SrY2RhO6 (strontium yttrium rhodium oxide) (space group P2_1/c), (1 0 0) surface plane, from the bulk band edges by ML-HSE06 hybrid DFT => ionization potential (IP) 3.98 eV
Mg4Au7As6 (magnesium gold arsenide) (space group Im-3m) by ML-r2SCAN meta-GGA => bulk resistivity at room temperature 71 uOhm cm
YTiTaO6 (yttrium titanium tantalate) (space group P-31c) by ML-r2SCAN meta-GGA => total (electronic + ionic) dielectric constant 32.5
intermetallic Zr15Ti3In8Co4 (space group Cmm2) by ML-r2SCAN meta-GGA => formation energy from the elements -0.31 eV/atom
K2Pt(OH)6 (space group P-3) by ML-r²SCAN+rVV10 (remark: without LO-TO splitting) => maximum zone-center phonon frequency (no LO-TO splitting) 3699 cm⁻¹
SrGa2O4 (strontium gallate) (space group Imma) by ML-r2SCAN meta-GGA => total (electronic + ionic) dielectric constant 15.2
AuSbTe(2 0 1) surface (space group Pnma) by ML-r2SCAN meta-GGA => surface energy 0.25 J m-2
ZnTe (zinc telluride) (space group P6_422), (10-13) surface plane, from the bulk band edges by ML-HSE06 hybrid DFT => ionization potential (IP) 5.44 eV